ML estimates.

| compound | space group | case | theory | remark | midgap formation energy [eV] |
|---|---|---|---|---|---|
| ZrS2 | R-3m | Hf on Zr's site, in the growth that favours it most | ML-r2SCAN+rVV10 with HSE06 band edges | further charges may be stable | 0.02 |